Estimated by a model fitted to DFT

{"compound": "α-Al2O3", "system": "complex of O at an interstitial site and substitutional Sr on the Al site at nearest-neighbour separation", "method": "estimated HSE06", "binding energy (positive if they attract) (Sr_Al(+1) + O_i(+1) → Sr_Al–O_i(+2)) [eV]": 0.99}
{"compound": "zinc-blende ZnSe", "system": "mobile interstitial Br in the -1 charge state", "method": "ML-predicted r2SCAN", "migration enthalpy [eV]": 0.84}
{"compound": "HfO2", "space_group": "P21/c", "system": "migration of interstitial Pd, monoclinic, charge 0", "method": "estimated r2SCAN", "diffusion barrier [eV]": 2.34}
{"compound": "quartz-type GeO2", "system": "Sb interstitial, q = +5", "method": "estimated r2SCAN", "migration energy [eV]": 1.58}
{"compound": "wurtzite AlN", "system": "B_Al-Cl_i complex", "method": "ML-estimated HSE06", "equilibrium binding energy at the valence band's top [eV]": 0.79}
{"compound": "monoclinic ZrO2", "system": "one Se atom in place of a host O atom and substitutional Y on the Zr site side by side", "method": "ML-HSE06", "remark": "shallow levels aren't counted", "depth of the +1/-1 level below the CBM [eV]": 3.27}
{"compound": "diamond cubic Si", "space_group": "Fd-3m", "system": "Ni_i defect as a nearest neighbour of O substituting for Si", "method": "ML-HSE06", "binding energy of the +1 complex [eV]": 0.61}
{"compound": "4H-SiC", "system": "Te on C's site next to interstitial Cr", "method": "surrogate HSE06", "fixed-charge binding energy for Te_C(0) + Cr_i(-1) → Te_C–Cr_i(-1) [eV]": 0.74}
{"compound": "beta-Ga2O3", "space_group": "C2/m", "system": "first-neighbour pair formed by substitutional Mn on the Ga site and Fe occupying one Ga site", "method": "ML-predicted HSE06", "equilibrium binding energy at the host's own trapped hole's level [eV]": -0.4}
{"compound": "HfZrO4", "space_group": "Pc", "system": "Al substituting for Zr paired with Be in place of one Zr atom, an ordered alloy", "method": "estimated HSE06", "remark": "shallow levels aren't counted", "E(+1/0) − E_VBM [eV]": 0.82}
{"compound": "zinc-blende ZnS", "system": "nearest-neighbour pair of the Zr-on-Zn substitution and the Fe_i defect", "method": "surrogate HSE06", "remark": "shallow levels aren't counted", "position of the +1/0 level above the VBM [eV]": 2.27}
{"compound": "tetragonal SrTiO3", "space_group": "I4/mcm", "system": "nearest-neighbour pair of As substituting for Ti and one In atom in place of a host Sr atom", "method": "ML-predicted HSE06", "remark": "shallow levels aren't counted", "transition level above valence band (+2/0) [eV]": 2.93}
{"compound": "h-BN", "space_group": "P63/mmc", "system": "single Si atom replacing N and the C_B substitutional defect side by side", "method": "ML-predicted HSE06", "neutral complex dissociation energy [eV]": 3.91}
{"compound": "cubic GaAs", "system": "Ga monovacancy with a single K atom replacing Ga as its nearest neighbour", "method": "estimated HSE06", "binding energy, neutral complex from neutral partners [eV]": 1.76}
{"compound": "beta-Si3N4", "space_group": "P63/m", "system": "first-neighbour pair formed by Ba occupying one Si site and Fe at a site normally held by Si", "method": "estimated HSE06", "remark": "shallow levels aren't counted", "transition level above valence band (+2/+1) [eV]": 0.03}
{"compound": "fluorite CeO2", "system": "complex of scandium replacing a cerium atom and a Ni_i interstitial", "method": "estimated HSE06", "remark": "shallow levels aren't counted", "transition level for +3/+2 relative to the VBM [eV]": 0.94}
{"compound": "YF3", "system": "Co interstitial [+2], orthorhombic", "method": "estimated r2SCAN", "rate-limiting migration barrier [eV]": 1.59}
{"compound": "cubic Y2O3", "space_group": "Ia-3", "system": "extra, interstitial N atom beside Cl in place of one O atom", "method": "ML-predicted HSE06", "binding energy associated with Cl_O(+1) + N_i(-2) → Cl_O–N_i(-1) [eV]": 0.99}
{"compound": "α-BeO", "system": "one Fe atom in an interstitial position as a nearest neighbour of a vacancy left by a missing O atom", "method": "estimated HSE06", "stabilization energy of the pair in v_O(+2) + Fe_i(+3) → v_O–Fe_i(+5) [eV]": -2.78}
{"compound": "bixbyite In2O3", "system": "B_In-Mo_In pair", "method": "estimated HSE06", "binding energy (attraction positive) for B_In(0) + Mo_In(+3) → B_In–Mo_In(+3) [eV]": 0.62}
{"compound": "α-quartz SiO2", "system": "phosphorus substituting for silicon next to scandium in place of one silicon atom", "method": "ML-HSE06", "binding energy evaluated at the conduction band's bottom [eV]": 0.17}
{"compound": "wurtzite GaN", "space_group": "P63mc", "system": "Ga_i-N_i pair", "method": "ML-predicted HSE06", "neutral binding energy [eV]": 3.03}
{"compound": "TiN", "system": "vacancy-assisted P on Ti sites (with V_Ti), rock-salt", "method": "ML-estimated r2SCAN", "energy barrier for diffusion (excluding formation) [eV]": 3.5}
{"compound": "orthorhombic Si2N2O", "system": "K_i defect paired with In on the Si sublattice at nearest-neighbour distance", "method": "ML-predicted HSE06", "stabilization energy of the pair in In_Si(0) + K_i(+1) → In_Si–K_i(+1) [eV]": 0.47}